Rough figures, taken from calculations and perturbed at random

Na migration by the interstitial mechanism in SiC (space group F-43m) (3C, charge +1) was studied in approximate HSE, where its 3D migration barrier equals 1.56 eV.

Within approximate r²SCAN, As migration by the interstitial mechanism in Si2N2O (space group Cmc21) (orthorhombic, charge -1) is found to have a migration energy (E_m) parallel to [0 0 1] of 0.9 eV.

Magnesium diffusing interstitially in diamond-cubic Si (space group Fd3̄m, no. 227) (q=+2) was studied in approximate r²SCAN, where its 3D migration barrier equals 1.33 eV.

Within approximate r²SCAN, bromine diffusing interstitially in diamond-cubic C (space group Fd3̄m, no. 227) (q=+1) is found to have a 3D migration barrier of 6.57 eV.

B migration by the interstitial mechanism in CoSi2 (space group Fm-3m) (fluorite-type) was studied in approximate r²SCAN (remark: The final single points moved r2SCAN's barrier by -0.30 eV, so it depends on the k-points, or on which electronic state a run finds; In r2SCAN a form with the displaced host atom further from the guest, or the host further rearranged, lies up to 0.7 eV below the lowest compact form), where its 3D migration barrier equals 1.67 eV.

Within approximate r²SCAN, iron diffusing interstitially in rutile TiO₂ (space group P4₂/mnm, no. 136) (q=+3, unpaired electrons: 3) (remark: The test that the top is a first-order saddle didn't settle; If the spin changes on the way, to 5 unpaired electrons, the barrier in r2SCAN could be as low as 0.20 eV; In HSE06 the form with 5 unpaired electrons is 0.30 eV lower, and its own barrier is 0.24 eV) is found to have a migration energy (E_m) parallel to [0 0 1] of 1.26 eV.

Within approximate r²SCAN, zirconium diffusing interstitially in bulk 2H-MoS₂ (space group P6₃/mmc, no. 194) (q=+2, unpaired electrons: 2) (remark: r2SCAN's barrier changed by -0.22 eV from the smaller supercell to the larger, so it may not be converged in the cell's size; The lowest form's or the saddle's largest moves, in the smaller cell and then in HSE06, add up to over 0.8 Å, so HSE06's value is less sure) is found to have a barrier to migration along the (0 0 1) plane of 0.98 eV.

Within approximate r²SCAN, B migration by the interstitial mechanism in YF3 (space group Pnma) (orthorhombic, charge -1, unpaired electrons: 2) (remark: In HSE06 the form with 0 unpaired electrons is 0.13 eV lower, and its own barrier is 1.29 eV) is found to have a barrier to migration along the (1 0 0) plane of 1.53 eV.

Within approximate HSE, vacancy-mediated copper diffusion on the zinc sublattice in zincblende ZnS (space group F4̄3m, no. 216) (q=-3) (remark: The guest and the vacancy have formal charges of one sign, so they may repel, and be kept together only by the definition) is found to have a 3D migration barrier of 0.96 eV.

Within approximate r²SCAN, molybdenum diffusing interstitially in diamond-cubic Ge (space group Fd3̄m, no. 227) (q=0) (remark: At the highest saddle the closed shell isn't the lowest electronic state; If the spin changes on the way, to 2 unpaired electrons, the barrier in r2SCAN in the smaller cell could be as low as 0.80 eV; If the spin changes on the way, to 4 unpaired electrons, the barrier in r2SCAN could be as low as 0.80 eV; If the spin changes on the way, to 4 unpaired electrons, the barrier in HSE06 could be as low as 0.87 eV) is found to have a 3D migration barrier of 1.31 eV.

Silver diffusing interstitially in hexagonal BN (space group P6₃/mmc, no. 194) (q=0, unpaired electrons: 1) was studied in approximate HSE, where its barrier to migration along the (0 0 1) plane equals 0 eV.

Within approximate HSE, gold diffusing interstitially in rhombohedral YOF (space group R3̄m, no. 166) (q=+1) is found to have a barrier to migration along the (0 0 1) plane of 1.71 eV.

Within approximate HSE, lithium diffusing interstitially in ordered ferroelectric ZrHfO₄ (space group Pc, no. 7) (q=+1) is found to have a migration energy (E_m) parallel to [1 0 0] of 0.9 eV.

Within approximate r²SCAN, antimony diffusing interstitially in rutile SnO₂ (space group P4₂/mnm, no. 136) (q=+3) is found to have a migration energy (E_m) parallel to [1 1̄ 0] of 1.74 eV.

Nitrogen diffusing interstitially in bixbyite Y₂O₃ (space group Ia3̄, no. 206) (q=-3) was studied in approximate HSE (remark: In r2SCAN a form with the displaced host atom further from the guest, or the host further rearranged, lies up to 0.3 eV below the lowest compact form), where its 3D migration barrier equals 2.26 eV.

Oxygen diffusing interstitially in fcc Rh (space group Fm3̄m, no. 225) was studied in approximate r²SCAN, where its 3D migration barrier equals 1.16 eV.

Within approximate r²SCAN, silicon diffusing interstitially in rhombohedral TaLiO₃ (space group R3c, no. 161) (q=+4) is found to have a 3D migration barrier of 2.22 eV.

Tin diffusing interstitially in θ-Al₂O₃ (space group C2/m, no. 12) (q=0) was studied in approximate HSE, where its migration energy (E_m) parallel to [0 1 0] equals 0.41 eV.

He migration by the interstitial mechanism in GeO2 (space group P42/mnm) (rutile, charge 0) was studied in approximate r²SCAN, where its migration energy (E_m) parallel to [0 0 1] equals 0.04 eV.

Vacancy-mediated gallium diffusion on the aluminum sublattice in zincblende AlAs (space group F4̄3m, no. 216) (q=-3) was studied in approximate HSE, where its 3D migration barrier equals 1.33 eV.

Within approximate HSE, H migration by the interstitial mechanism in La2O3 (space group P-3m1) (hexagonal, charge -1) is found to have a barrier to migration along the (0 0 1) plane of 1.32 eV.

Within approximate r²SCAN, La migration by the interstitial mechanism in In2O3 (space group Ia-3) (bixbyite, charge +3) is found to have a 3D migration barrier of 2.2 eV.

Vacancy-mediated nitrogen diffusion on the selenium sublattice in zincblende ZnSe (space group F4̄3m, no. 216) (q=+1) was studied in approximate HSE, where its 3D migration barrier equals 2.92 eV.

Within approximate r²SCAN, Mn migration by the interstitial mechanism in HfO2 (space group Pca21) (polar orthorhombic, charge +3, unpaired electrons: 4) (remark: r2SCAN's barrier changed by +0.44 eV from the smaller supercell to the larger, so it may not be converged in the cell's size) is found to have a migration energy (E_m) parallel to [0 0 1] of 2.46 eV.